Machine-learning estimates, not calculations

Task: estimate the estimated HSE06 result for the 1NN complex of interstitial Cl with the O-on-C substitution in 4H-SiC (P63mc).
Answer: energy lowering upon pairing, O_C(0) + Cl_i(-1) → O_C–Cl_i(-1) 1.92 eV